Estimates, from a fitted model

For each compound: ML-estimated formation enthalpy [eV per atom]; ML-estimated Debye temperature [kelvin]; ML-estimated elastic modulus E [GPa]; ML-estimated volume modulus [GPa]
thallium(III) selenide (Tl₂Se₃): -0.23 125 23.7 22
Sn₃La₄: -0.86 203 67 51
KH4Al(SeO4)2: -1.52 361 53 29
Cl₄V: -1.28 178 18.3 12
Ba₀.₀₂Zr₀.₉₈O₂: -3.82 572 236 170
K₄Li₃B₃Ag₂I₁₈: -0.84 106 13.3 12
Co₅Al₂F₂₁ (P4₁2₁2, no. 92): -2.62 404 73 28
Al₃PrH₁₂: -0.17 489 61 31
sodium erbium fluoride (NaErF₄): -4.00 360 85 76
Co₂K₄O₅: -1.50 289 44.8 41
SiPt₄: -0.40 241 197 250
Cr₂O₁₃Te₂Tm₂: -2.32 461 190 150
Li₁₃Ge₄: -0.36 423 57 31
Ga₂CoSe₄: -0.65 243 62 44
NbCe₃: -0.04 143 38.4 33
Hg₂Se₂O₃F₆: -1.38 162 27.1 27
CoH₅: 0.15 473 63 34
AlNa₃N₂ (Ia3̄, no. 206): -0.60 514 94 67
P₁₃O₂₀: -1.81 261 22.8 11
MnSm₂I₂O₃: -2.73 213 64 51
S₂Au: -0.02 194 45.3 34
Ga₆Cu: -0.07 301 95 70
YSe₄: -1.13 205 48.2 37
TbNaF₄ (P6̄, no. 174): -3.99 381 91 80
hafnium monohydride (HfH): -0.45 316 156 130
NbCoTi2: -0.23 339 130 150
AsPbS₃: -0.30 188 37.4 31
AgMg₃Br₇: -1.56 172 26.8 24
ZnRbBr₃: -1.55 132 17.3 14
WMoO₆: -2.06 367 132 71
PdGa₃: -0.41 301 114 100
FeBrO: -1.25 234 47.4 33